Surrogate-model predictions

The Al_N substitutional defect adjacent to substitutional Sc on the Al site in wurtzite AlN was studied in estimated HSE06, where its fixed-charge binding energy for Al_N(0) + Sc_Al(0) → Al_N–Sc_Al(0) equals 0.49 eV.
Interstitial F next to interstitial O in GaSb-I was studied in estimated HSE06, where its binding energy (positive if they attract) (F_i(-1) + O_i(0) → F_i–O_i(-1)) equals 0.32 eV.